Surrogate-model predictions

With ML-r2SCAN+rVV10, we obtain for the cubic Cu₃Au (110)/orthorhombic GaO₂H (100) interface (remark: this method failed a lab check: work of separation) a W_sep of 0.72 J/m2.
Calculations on MoN (101̄0) covered by Au (001) with ML-r2SCAN+rVV10 (remark: this method has passed no lab check, and failed one on pairs that react) yield a W_sep of 1.81 J/m2.
Calculations on the cubic VH₂ (111)/hcp Os (0001) interface with ML-r2SCAN+rVV10 yield a W_sep of 4.15 J/m2.
With ML-r2SCAN+rVV10, we obtain for the L10 MnPt (110)/hexagonal CaAgP (101̄0) interface (remark: this method failed a lab check: work of separation) a W_sep of 2.47 J/m2.
With ML-r2SCAN+rVV10, we obtain for the monoclinic NbSb₂ (101̄)/WC-type ZrTe (101̄0) interface a W_sep of 0.67 J/m2.
Calculations on Fm-3m InTe(111) on P63/mmc C(0001) with ML-r2SCAN+rVV10 yield a W_sep of 0.33 J/m2.
With ML-r2SCAN+rVV10, we obtain for the cubic HfW₂ (100)/tetragonal BaSrTi₂O₆ (100) [perovskite (110)] interface (remark: this method failed a lab check: work of separation) a W_sep of 2.42 J/m2.
With ML-r2SCAN+rVV10, we obtain for the orthorhombic Li₂PdO₂ (001)/orthorhombic LiC (101) interface a W_sep of 0.9 J/m2.
With ML-r2SCAN+rVV10, we obtain for P-3m1 HfTe2(0001) on P-3m1 Er2O2Se(0001) (remark: this method failed a lab check: work of separation) a W_sep of 0.44 J/m2.
Calculations on Fd-3m Ge(110) on Immm Sr2PdO3(001) with ML-r2SCAN+rVV10 yield a W_sep of 0.59 J/m2.
Calculations on the NaCl-type NdS (100)/α-Th (100) interface with ML-r2SCAN+rVV10 yield a W_sep of 1.3 J/m2.
With ML-r2SCAN+rVV10, we obtain for Im-3m Nb(111) on P63/mmc YSF(0001) (remark: this method failed a lab check: work of separation) a W_sep of 1.3 J/m2.
With ML-r2SCAN+rVV10, we obtain for the CsCl-type SmRh (111)/cubic CsAu (110) interface (remark: this method failed a lab check: work of separation) a W_sep of 1.23 J/m2.
With ML-r2SCAN+rVV10, we obtain for P63/mmc Nb2GaC(0001) on P63/mmc C(0001) a W_sep of 1.29 J/m2.
Calculations on the orthorhombic ScSi (010)/orthorhombic RuSb₂ (010) interface with ML-r2SCAN+rVV10 (remark: this method failed a lab check: work of separation) yield a W_sep of 1.6 J/m2.
Calculations on the tetragonal Ba₃In₂O₆ (001)/tetragonal LaOBr (001) interface with ML-r2SCAN+rVV10 yield a W_sep of 0.37 J/m2.
With ML-r2SCAN+rVV10, we obtain for the orthorhombic Pt₂Ge₃ (201)/cubic CaO (100) interface (remark: this method failed a lab check: work of separation) a W_sep of 0.97 J/m2.
With ML-r2SCAN+rVV10, we obtain for the fluorite-type NiSi₂ (110)/tetragonal BaSrTi₂O₆ (110) [perovskite (100)] interface (remark: this method failed a lab check: work of separation) a W_sep of 1.11 J/m2.
Calculations on the HfO₂ (010) [Pbca]/cubic PbSe (111) interface with ML-r2SCAN+rVV10 yield a W_sep of 0.54 J/m2.
With ML-r2SCAN+rVV10, we obtain for Fm-3m La(111) on P21/c Co2Al9(001) a W_sep of 2.56 J/m2.
Calculations on the tetragonal MoSi₂ (001)/hexagonal MoTe₂ (0001) interface with ML-r2SCAN+rVV10 (remark: this method failed a lab check: work of separation) yield a W_sep of 0.63 J/m2.
With ML-r2SCAN+rVV10, we obtain for C2/m Nb2Se(100) on R-3m CuCrO2(1-102) (remark: this method failed a lab check: work of separation) a W_sep of 1.31 J/m2.
With ML-r2SCAN+rVV10, we obtain for the orthorhombic TiGe₂ (001)/cubic BaSnO₃ (100) interface (remark: this method failed a lab check: work of separation) a W_sep of 1.81 J/m2.
With ML-r2SCAN+rVV10, we obtain for TaN-terminated ε-TaN-type TaN (112̄1) covered by Rh (001) (remark: this method has passed no lab check, and failed one on pairs that react) a W_sep of 4.33 J/m2.